Surrogate-model predictions

surrogate r²SCAN+rVV10 gives Al3Sc(111) on BaO-ended BaTiO3(001) (cubic perovskite structure) (remark: this method failed a lab check: a work of adhesion's change between two substrates) a work of separation of 0.74 J m⁻². surrogate r²SCAN+rVV10 gives P63/mcm Nb5N6(0001) on Fm-3m NiSi2(111) a work of separation of 2.27 J m⁻².